Predictions of a model fitted to DFT for known or invented materials (not simulated directly).

ML-r2SCAN+rVV10 run on HfO(SeO₃) in Pc finished: bulk elastic modulus = 64 GPa
ML-r2SCAN+rVV10 run on amorphous Al57Sn35Nb8 oxide (remark: a learned potential made the glass) finished: gravimetric density = 4.8 g/cc
ML-r2SCAN+rVV10 run on a-Si₅₄H₄₆ (density 2.347 g/cm³) (remark: a learned potential made the glass) finished: per-atom formation energy = 0.3 eV per atom
ML-DFT-r2SCAN run on yttrium pyrogermanate in P1̄, temp. 300 K finished: lattice thermal conductivity κ_pure of isotopically pure material = 1.9 W/m·K
ML-DFT-r2SCAN run on Y₃InRh₃ (010) in C2/m finished: E_surf = 1.3 J/m^2
ML-r2SCAN+rVV10 run on a-Sb₁₇Se₅₉Te₂₄ (remark: a learned potential made the glass) finished: per-atom formation energy = 0.0 eV per atom
ML-r2SCAN on a learned potential's paths run on Ba2SnO4 in Pbam, O migration by the vacancy mechanism, charge: -2, path: the easiest finished: activation energy for migration = 0.5 eV
ML-DFT-r2SCAN run on SrLaAlGeO₆ (111) in P4/nmm finished: valence band maximum below the vacuum level = 5.8 eV
ML-DFT-r2SCAN run on Y₃InVS₇ in P6₃, temp. 300 K finished: lattice thermal conductivity κ_pure of isotopically pure material = 1.5 W/m·K
ML-r2SCAN+rVV10 run on orthorhombic Pb₃O₄(110)/β-MoTe₂(001) (remark: this method failed a lab check) finished: work of separation = 0.3 J/m^2
ML-r2SCAN+rVV10 run on amorphous 67.6Al₂O₃-12.6B₂O₃-19.8CaO (mol%) (remark: a learned potential made the glass) finished: Young's modulus = 122 GPa
ML-DFT-PBEsol run on Ag₃Si₂ in P4/mbm finished: room-temperature resistivity = 17 micro-ohm cm
ML-r2SCAN+rVV10 run on BaSbBr in P21/m, neutral Br vacancy, Br-rich finished: formation energy E_f = 4.3 eV
an ML model of a dielectric-dependent hybrid + SOC run on β-Al0.75In0.5Ga0.75O3/β-Al0.75Ga1.25O3 on β-Al1.25Ga0.75O3(−201) (remark: this method failed a lab check) finished: band offset CBM(β-Al₀.₇₅Ga₁.₂₅O₃) − CBM(β-Al₀.₇₅In₀.₅Ga₀.₇₅O₃) = 0.6 eV
ML-r2SCAN+rVV10 run on amorphous 69.8HfO₂-14Al₂O₃-14ZrO₂-2.3La₂O₃ (mol%) (remark: a learned potential made the glass) finished: Young's modulus = 146 GPa
ML-DFT-r2SCAN run on TiO2(CO2) in R-3m, (0001) surface finished: E_surf = 0.2 J/m^2
ML-HSE06 + SOC run on interface of GaN with In₀.₁₈₇₅Al₀.₃₇₅Ga₀.₄₃₇₅N, coherently strained to (101̄0)-oriented ZnO (remark: this method failed a lab check) finished: band offset VBM(GaN) − VBM(In₀.₁₈₇₅Al₀.₃₇₅Ga₀.₄₃₇₅N) = 0.1 eV
ML-DFT-HSE06 run on Ca₃SnO₄ in P4/mmm finished: electronic contribution to the dielectric constant = 5.6
ML-DFT-r2SCAN run on BP(001)–VGe₂ interface finished: areal energy density of the interface = 1.5 J/m^2
ML-DFT-r2SCAN run on Cr7N in I4/mmm, (101) surface finished: work function φ = 4.0 eV
ML-r2SCAN+rVV10 with HSE06 band edges run on Pt(111) on CaO(110) (rock salt structure) finished: barrier height Φ_Bn = 2.8 eV
ML-DFT-PBEsol run on MgIn3 in R-3m, (0001) surface finished: work function φ = 3.9 eV
ML-DFT-r2SCAN run on crystalline Ag3YN4 on amorphous ZrO2 with 7 O/nm² between them (remark: a learned potential made the glass) finished: ideal work of separation with unrelaxed surfaces = 3.3 J/m^2
ML-DFT-r2SCAN run on La5Au4Ga in P4/mmm finished: bulk elastic modulus = 68 GPa